Surrogate-model predictions

Task: estimate the ML-r2SCAN+rVV10 result for trigonal silicon ditelluride (10-10) on a body-centered tetragonal indium(101) substrate.
Answer: work of separation per unit area 0.28 J/m^2

Q: What does ML-r2SCAN+rVV10 give for R-3m Bi3Se4(0001) on I4/mcm Fe2B(001)?
A: The work of separation per unit area is 2.44 J/m^2.

Task: estimate the ML-r2SCAN+rVV10 result for Pm-3m NdHg(111) on P63/mmc Zr2N2S(0001) (remark: this method failed a lab check: work of separation).
Answer: work of separation per unit area 1.5 J/m^2

Q: What does ML-r2SCAN+rVV10 give for rock-salt indium monotelluride (100) on a 6H silicon carbide (10-10) substrate (remark: this method failed a lab check: work of separation)?
A: The work of separation per unit area is 1.94 J/m^2.

Q: What does ML-r2SCAN+rVV10 give for tetragonal lanthanum copper oxyselenide (100) on an orthorhombic calcium bromide (010) substrate?
A: The work of separation per unit area is 0.41 J/m^2.

Q: What does ML-r2SCAN+rVV10 give for fcc copper(110) on a sulvanite-type copper tantalum telluride (110) substrate (remark: this method failed a lab check: work of separation)?
A: The work of separation per unit area is 1.09 J/m^2.

Task: estimate the ML-r2SCAN+rVV10 result for cubic zinc aluminate (100) on an orthorhombic indium monosulfide (100) substrate.
Answer: work of separation per unit area 0.94 J/m^2

Task: estimate the ML-r2SCAN+rVV10 result for hexagonal AuSn(0001) on a rhombohedral AgScO2(01-12) substrate (remark: this method failed a lab check: work of separation).
Answer: work of separation per unit area 0.67 J/m^2

Task: estimate the ML-r2SCAN+rVV10 result for orthorhombic YGe3(010) on a cubic YMg(110) substrate.
Answer: work of separation per unit area 2.73 J/m^2

Task: estimate the ML-r2SCAN+rVV10 result for fcc copper(111) on a cubic lithium antimonide (111) substrate (remark: this method failed a lab check: work of separation).
Answer: work of separation per unit area 1.22 J/m^2

Q: What does ML-r2SCAN+rVV10 give for P63/mmc Cd(0001) on Cmcm VB(111)?
A: The work of separation per unit area is 1.89 J/m^2.

Q: What does ML-r2SCAN+rVV10 give for α2-Ti3Al(0001) on a cubic LaPd3(111) substrate?
A: The work of separation per unit area is 3.38 J/m^2.

Task: estimate the ML-r2SCAN+rVV10 result for face-centered cubic silver(100) on a cubic zirconium dodecaboride (100) substrate.
Answer: work of separation per unit area 1.97 J/m^2

Task: estimate the ML-r2SCAN+rVV10 result for bismuth(0001) deposited on γ-LiAlO2-type lithium aluminate (100) (remark: this method failed a lab check: a work of adhesion's change between two substrates).
Answer: interface separation energy 0.26 J/m^2

Q: What does ML-r2SCAN+rVV10 give for tetragonal CuAu(001) on an α-Th(111) substrate?
A: The work of separation per unit area is 3.26 J/m^2.

Q: What does ML-r2SCAN+rVV10 give for Fm-3m Co2FeAl(111) on Im-3m W(110)?
A: The work of separation per unit area is 5.19 J/m^2.